Machine-learning estimates, not calculations

estimated HSE06 gives Na substituting for Hf paired with an O atom at an interstitial site in o-HfO2 (Pca21) (remark: shallow levels aren't counted) a transition level for -1/-3 relative to the VBM of 1.94 eV.

estimated HSE predicts that vanadium migration by the interstitial mechanism in TiO2 (P42/mnm) (rutile, charge +2) has a migration barrier of 1.5 eV.